Estimated by a model fitted to DFT

| Compound | Symmetry | System | Functional | Remark | Result |
|---|---|---|---|---|---|
| wurtzite GaN | - | K_i interstitial beside an oxygen atom occupying a nitrogen site | ML-estimated HSE06 | - | binding energy of the complex formed via O_N(+1) + K_i(+1) + 2 e⁻ → O_N–K_i(0) -0.16 eV |
| monoclinic HfO2 | - | Cu_Hf substitutional defect paired with the O vacancy at nearest-neighbour distance | estimated HSE06 | - | pair binding energy at total charge -1 2.92 eV |
| α-Al2O3 | R-3c | Li_Al-Li_Al pair | estimated HSE06 | shallow levels aren't counted | ε(-3/-4) above the valence band maximum 3.07 eV |
| 4H-SiC | - | nearest-neighbor pair of Y at a C site and Mg on the Si site | surrogate HSE06 | - | charge-conserving binding energy for Mg_Si(-2) + Y_C(0) → Mg_Si–Y_C(-2) 1.03 eV |
| wurtzite AlN | P63mc | nearest-neighbor pair of zirconium at an aluminum site and potassium in place of one aluminum atom | estimated HSE06 | - | binding energy (positive if they attract) (K_Al(-2) + Zr_Al(0) → K_Al–Zr_Al(-2)) 0.27 eV |